Output of a DFT surrogate for possibly hypothetical materials (not first-principles results).

| compound | symmetry | system | functional | remark | result |
|---|---|---|---|---|---|
| a-Si₀.₅₆Al₀.₄Ti₀.₀₄O₁.₁₇₉N₀.₄₁₄ | - | - | ML-r2SCAN meta-GGA | a learned potential made the glass | formation energy -2.4 eV/atom |
| AlGeO₃Rb₂Ta | Pmn2₁ | - | ML-HSE06 hybrid DFT | - | formation energy -1.8 eV/atom |
| CdSe₂ | Pnnm | (010) surface plane, from the bulk band edges | ML-r2SCAN meta-GGA | - | ionization energy 5.1 eV |
| ScNi5 | R32 | - | ML-r2SCAN meta-GGA | - | plasma frequency 3.4 eV |
| B₃O₈Rb₂Ta | P2₁/c | - | ML-r2SCAN meta-GGA | - | formation energy -2.7 eV/atom |
| AuFeGe₆ | P4/mbm | - | ML-r2SCAN+rVV10 | - | bulk modulus 91 GPa |
| Ho₈KRb₇Se₁₆ | Pm | - | ML-r2SCAN+rVV10 | without LO-TO splitting | highest zone-center phonon frequency 205 cm-1 |
| Mo₄Se₁₄Zr₃ | P312 | Ho substitutional on Mo | ML-r2SCAN+rVV10 with HSE06 band edges | further charges may be stable; 4f levels left out | transition level above valence band (0/-1) 0.2 eV |
| Pb(111)/Zr-ended SrZrO₃(010) (orthorhombic perovskite structure) | - | - | ML-r2SCAN+rVV10 with HSE06 band edges | - | electron barrier 1.9 eV |
| F₃₆PtY₁₁ | P1 | - | ML-r2SCAN meta-GGA | without LO-TO splitting | highest zone-center phonon frequency 562 cm-1 |
| P₃RbZn₄ | P4/mmm | - | ML-r2SCAN meta-GGA | - | static dielectric constant 20 |
| I4/mcm TlInTe₂(110)/R3̄m TlSbTe₂(0001) stack, lattice match 2 | - | - | ML-r2SCAN+rVV10 with HSE06 band edges | - | valence offset (film less substrate) -0.5 eV |
| Cs₄F₈O₄RbVW | Pmm2 | - | ML-r2SCAN meta-GGA | - | shear modulus 10 GPa |
| a-In₀.₆₄Ca₀.₃₆O₀.₅₄₁N₀.₅₂ | - | - | ML-r2SCAN meta-GGA | a learned potential made the glass | static dielectric constant 17 |
| Ga₃Hf₁₀O₃₆Rh₃S₂W₃ | P3 | - | ML-r2SCAN meta-GGA | without LO-TO splitting | highest zone-center phonon frequency 864 cm-1 |
| In₀.₆₈₇₅Ga₀.₃₁₂₅As₀.₅₆₂₅P₀.₄₃₇₅/InGaAs (In content 50%) heterojunction, coherently strained to (001)-oriented AlP₀.₃₇₅Sb₀.₆₂₅ | - | - | ML-HSE06 with spin–orbit coupling | this method failed a lab check | hole barrier from the first layer into the second -0.1 eV |
| Cd₂HgSe₃ | Cc | In substitutional on Cd | ML-HSE06 hybrid DFT | further charges may be stable | transition level above valence band (+1/0) 0.9 eV |
| Mo₃Ca electrode on HfSiO₄ | - | - | ML-r2SCAN meta-GGA | a learned potential made the glass; this method failed a lab check | effective work function 3.7 eV |
| Ba₃NaO₄Rb | Cm | - | ML-TASK | - | predicted band gap 3.7 eV |
| Sc3RhGaAu2Ge2 | Amm2 | - | ML-r2SCAN meta-GGA | - | formation energy -0.9 eV/atom |
| MnTh3O8 | R-3m | - | ML-r2SCAN meta-GGA | without LO-TO splitting | highest zone-center phonon frequency 665 cm-1 |
| NaBeInCl4 | P21/m | - | ML-r2SCAN+rVV10 | - | formation energy -1.6 eV/atom |
| Im3̄ IrP₃(100)/P2₁/m HfS₃(001) stack | - | - | ML-r2SCAN+rVV10 with HSE06 band edges | - | valence offset (film less substrate) 1.7 eV |
| NbSbTe₄ | C2/m | - | ML-r2SCAN+rVV10 | - | bulk modulus 30 GPa |